Output of a DFT surrogate for materials that may not exist

formula & symmetry & functional & remark & result \\
\hline
AlF5In2 & I4mm, #107 & ML-HSE & - & predicted energy band gap 3.3 eV \\
In8N2Ni9Sr9 & P3m1, #156 & ML-r²SCAN & - & rigidity modulus 25 GPa \\
Ga4In2O12Sr3 (10-17) surface & R3, #146 & ML-RPBE & - & ΔE_N (RPBE) 2.0 eV \\
Ga16PtS16Sr7Te16 & P2, #3 & ML-HSEsol & - & predicted energy band gap 1.6 eV \\
monolayer GaTe on NiSi2(110) & - & ML-r2SCAN+rVV10 & - & unrelaxed interfacial cleavage energy 0.3 J m-2 \\
MgCdTeS & R3m & ML-r2SCAN+rVV10 & - & enthalpy of formation -1.0 eV per atom \\
barium titanate–Ba0.5Sr0.5TiO3 heterointerface (substrate: LaGaO3(001)) & - & an ML model of a dielectric-dependent hybrid + spin-orbit coupling & this method failed a lab check & conduction band discontinuity ΔEc (positive if higher in Ba0.5Sr0.5TiO3) 0.0 eV \\
EuFrSb & P4/nmm, #129 & ML-DD-r2SCANH with spin-orbit coupling & - & predicted energy band gap 1.5 eV \\